Estimates from a network trained on simulations for materials that may not exist (not simulated directly)

ML-r2SCAN run on B2 Hf1 Nb1 (Cmcm) finished: imaginary dielectric function ε2 (interband only) at 1.25 eV = 19
ML-r2SCAN run on Hf5AlS10 (R3) finished: average sound velocity = 2.7 km/s